# Properties predicted by machine learning for materials that may not exist (not calculations)

## tetragonal Ba₂SrTe₃ (space group P4/mnc, No. 128)
ML-hybrid DFT (HSE06) results
predicted band gap: 2.21 eV